Throughout this document, values are a machine-learned model's estimates of what the named functional would produce, not calculations or measurements. Some random noise has been added.

As for an interstitial W atom in the interfacial region of Y3Si5 (AlB2 type with ordered vacancies)/Ge(111) (remark: an idealized interface), the dopant segregation energy (positive if the dopant prefers the semiconductor interior to every interface site) with ML-predicted r²SCAN comes out at -1.77 eV.
For substitutional Te on the Si site at the junction of a-Ta0.9Nb0.1O2.5 and Si(100) (remark: an idealized interface; a learned potential made the glass), we find the ML-predicted r²SCAN interfacial segregation energy (energy at the preferred interface site, taking the semiconductor interior as zero) to be -1.7 eV.
Density functional theory with ML-predicted r²SCAN puts the segregation energy (final minus initial energy as the dopant leaves the semiconductor interior for the best interface site) for a single Ni interstitial at the buried interface of Be5Au-covered Si(100) (remark: an idealized interface) at -1.1 eV.
For S on the Ge sublattice at the junction of NiB (relaxed from COD 9008947) and Ge(110) (remark: an idealized interface), the bulk-to-interface segregation energy at the ML-predicted r²SCAN level of theory is -2.61 eV.
The ML-predicted r²SCAN functional places the dopant segregation energy (best interface site relative to the semiconductor interior, negative if the interface is preferred) for the a-Si0.7Ge0.3O2/Si(100) interface with the W interstitial (remark: an idealized interface; a learned potential made the glass) at -1.3 eV.
The ML-predicted r²SCAN value of the segregation energy (final minus initial energy as the dopant leaves the semiconductor interior for the best interface site) for Sc at an interstitial site at the SiGe(110) face beneath a layer of Hf5Ge3 (remark: an idealized interface) is -2.26 eV.
Here the minimum segregation energy (interface minus semiconductor interior, at the most favourable site) for interstitial Cr at the interface between Er5Si3 and Si(111) (remark: an idealized interface) is given by ML-predicted r²SCAN as -2.4 eV.
For a system consisting of the Ag interstitial at the TiIr (relaxed from COD 1523519)/Si(110) interface (remark: an idealized interface), the ML-predicted r²SCAN segregation energy (dopant energy at the best interface site minus that inside the semiconductor) is -1.9 eV.
In the case of one Pd atom in an interstitial position located at the SiGe(100)/Yb3Ge5 boundary (remark: an idealized interface), the interface segregation energy (referenced to the dopant inside the semiconductor, negative if the best interface site attracts it) from ML-predicted r²SCAN is -2.46 eV.
Applied to one Na atom in an interstitial position at the plane of contact between GdSi2 and Si(110) (remark: an idealized interface), ML-predicted r²SCAN gives the segregation energy (energy change on moving the dopant from inside the semiconductor to its most stable interface site) as about -2.3 eV.
